Surrogate-model predictions

compound & method & remark & work of separation W_sep [J/m²] \\
\hline
cobalt aluminide (110)/Al-terminated lithium aluminate (101) interface & ML-estimated r2SCAN+rVV10 & this method failed a lab check: a work of adhesion's change between two substrates & 1.6 \\